# Approximate values from a learned model for real and hypothetical materials (not first-principles results)

amorphous Zr34Sc32Ti19La15 oxide by ML-r2SCAN+rVV10 (remark: a learned potential made the glass) → Young's modulus 124 GPa
amorphous Se54As27Ge19 by ML-r2SCAN+rVV10 (remark: a learned potential made the glass) → Young's modulus 17.6 GPa
amorphous Al0.52Hf0.48O1.54N0.13 by ML-r2SCAN+rVV10 (remark: a learned potential made the glass) → Young's modulus 158 GPa
amorphous Si49B37Al14 oxynitride with 65% N by ML-r2SCAN+rVV10 (remark: a learned potential made the glass) → Young's modulus 160 GPa
amorphous Te57As28Si15 by ML-r2SCAN+rVV10 (remark: a learned potential made the glass) → Young's modulus 18.4 GPa
amorphous In45Si28Ga27 oxide by ML-r2SCAN+rVV10 (remark: a learned potential made the glass) → Young's modulus 94 GPa
amorphous Hf0.78La0.22O1.47N0.28 by ML-r2SCAN+rVV10 (remark: a learned potential made the glass) → Young's modulus 130 GPa
amorphous Y0.57Si0.43O1.517N0.132 by ML-r2SCAN+rVV10 (remark: a learned potential made the glass) → Young's modulus 103 GPa
amorphous Si0.75In0.25O0.92N0.64 by ML-r2SCAN+rVV10 (remark: a learned potential made the glass) → Young's modulus 128 GPa
amorphous Sc86C14 (ρ = 2.226 g/cm³) by ML-r2SCAN+rVV10 (remark: a learned potential made the glass) → Young's modulus 66 GPa
amorphous La2O3-Ta2O5-TiO2 (30.5 mol% Ta2O5 and 30.5 mol% TiO2, balance La2O3) by ML-r2SCAN+rVV10 (remark: a learned potential made the glass) → Young's modulus 89 GPa
amorphous Fe77B15Ga8 by ML-DFT (r2SCAN) (remark: a learned potential made the glass; the modulus is about 15% above a fully relaxed glass's) → Young's modulus 153 GPa
amorphous ZnO-In2O3-ZrO2 (25 mol% In2O3 and 16.2 mol% ZrO2, balance ZnO) by ML-r2SCAN+rVV10 (remark: a learned potential made the glass) → Young's modulus 104 GPa
amorphous Zn67Ga18As15 oxide by ML-r2SCAN+rVV10 (remark: a learned potential made the glass) → Young's modulus 87 GPa
amorphous Fe64P21Ta15 by ML-DFT (r2SCAN) (remark: a learned potential made the glass; the modulus is about 15% above a fully relaxed glass's) → Young's modulus 156 GPa
amorphous Ga0.53In0.25Sn0.22O1.61 by ML-r2SCAN+rVV10 (remark: a learned potential made the glass) → Young's modulus 120 GPa
amorphous TeO2-Nb2O5-Bi2O3 (29.4 mol% Nb2O5 and 1.3 mol% Bi2O3, balance TeO2) by ML-r2SCAN+rVV10 (remark: a learned potential made the glass) → Young's modulus 56 GPa
amorphous Co43Fe44B13 by ML-DFT (r2SCAN) (remark: a learned potential made the glass; the modulus is about 15% above a fully relaxed glass's) → Young's modulus 165 GPa
amorphous Hf0.91Lu0.06Sr0.03O1.77N0.11 by ML-r2SCAN+rVV10 (remark: a learned potential made the glass) → Young's modulus 147 GPa
amorphous B2O3-doped ZnO (22 mol% B2O3) by ML-r2SCAN+rVV10 (remark: a learned potential made the glass) → Young's modulus 77 GPa
amorphous Te77Ge19Sn4 by ML-r2SCAN+rVV10 (remark: a learned potential made the glass) → Young's modulus 20.5 GPa
amorphous Si65B26W9 oxide by ML-r2SCAN+rVV10 (remark: a learned potential made the glass) → Young's modulus 48.0 GPa
amorphous Si54Ge38Al5Ba3 oxynitride with 28% N by ML-r2SCAN+rVV10 (remark: a learned potential made the glass) → Young's modulus 92 GPa
amorphous Ta2O5-Bi2O3-Al2O3 (17 mol% Bi2O3 and 16 mol% Al2O3, balance Ta2O5) by ML-r2SCAN+rVV10 (remark: a learned potential made the glass) → Young's modulus 85 GPa